# Approximate values from a learned model for known or invented materials (not first-principles results)

compound, functional, remark, work of interfacial separation per unit area [J m⁻²]
Ru(0001) on Y-ended YB2(0001) (aluminium diboride structure), ML-r2SCAN+rVV10, this method failed a lab check, 3.97